Approximate values: calculated results with some random noise added.

The activation energy for diffusion obtained with approximate r2SCAN meta-GGA for Cu migration by the vacancy mechanism in Al (Fm-3m, fcc, on Al's site, paired with a vacancy of Al) is 1.5 eV.
Based on approximate r2SCAN meta-GGA, the activation energy for diffusion for migration of the Cr<sub>Nb</sub>–Vac<sub>Nb</sub> pair in niobium (Nb) (Im-3m, bcc) is estimated at 3.54 eV.
Estimated activation energy for diffusion for migration of the Co<sub>Ni</sub>–Vac<sub>Ni</sub> pair in nickel (Ni) (Fm-3m, fcc) (approximate r2SCAN meta-GGA): about 2.99 eV.
This section concerns migration of the Sn<sub>Au</sub>–Vac<sub>Au</sub> pair in gold (Au) (Fm-3m, fcc), whose activation energy for diffusion in approximate r2SCAN meta-GGA is about 0.9 eV.
Property: activation energy for diffusion; system: Ni migration by the vacancy mechanism in Ta (Im-3m, bcc, on Ta's site, paired with a vacancy of Ta); approximate r2SCAN meta-GGA value: 3.9 eV.
For migration of the Au<sub>Co</sub>–Vac<sub>Co</sub> pair in cobalt (Co) (P6<sub>3</sub>/mmc, hcp), the activation energy for diffusion at the approximate r2SCAN meta-GGA level of theory is about 2.32 eV.
Note on Ta migration by the vacancy mechanism in Cu (Fm-3m, fcc, on Cu's site, paired with a vacancy of Cu): activation energy for diffusion with approximate r2SCAN meta-GGA is 1.67 eV.
Modelling vacancy-mediated vanadium diffusion on the Mo sublattice in molybdenum (Mo) (Im-3m, bcc) with approximate r2SCAN meta-GGA, one finds that the activation energy for diffusion is about 4.40 eV.
If you need the activation energy for diffusion for migration of the Cu<sub>Ni</sub>–Vac<sub>Ni</sub> pair in nickel (Ni) (Fm-3m, fcc), approximate r2SCAN meta-GGA gives 2.2 eV.
Next is vacancy-mediated vanadium diffusion on the Ru sublattice in ruthenium (Ru) (P6<sub>3</sub>/mmc, hcp), where approximate r2SCAN meta-GGA puts the activation energy for diffusion at 4.96 eV.
Checked the approximate r2SCAN meta-GGA activation energy for diffusion for migration of the Cu<sub>Ru</sub>–Vac<sub>Ru</sub> pair in ruthenium (Ru) (P6<sub>3</sub>/mmc, hcp) and got about 5.10 eV.
The approximate r2SCAN meta-GGA value of the activation energy for diffusion for W migration by the vacancy mechanism in Nb (Im-3m, bcc, on Nb's site, paired with a vacancy of Nb) is 4.1 eV.
Q: What is the approximate r2SCAN meta-GGA activation energy for diffusion for migration of the Ti<sub>Pt</sub>–Vac<sub>Pt</sub> pair in platinum (Pt) (Fm-3m, fcc) (remark: The lowest form has the vacancy as far from the guest as the definition allows, so they may repel, and be kept together only by the definition)? A: 1.98 eV.
The approximate r2SCAN meta-GGA activation energy for diffusion for migration of the Al<sub>Au</sub>–Vac<sub>Au</sub> pair in gold (Au) (Fm-3m, fcc) is 0.13 eV.
Approximate r2SCAN meta-GGA predicts the activation energy for diffusion for migration of the Ru<sub>Au</sub>–Vac<sub>Au</sub> pair in gold (Au) (Fm-3m, fcc) to be 2.37 eV.
For the activation energy for diffusion for migration of the Ag<sub>Ta</sub>–Vac<sub>Ta</sub> pair in tantalum (Ta) (Im-3m, bcc), the approximate r2SCAN meta-GGA value is 3.89 eV.
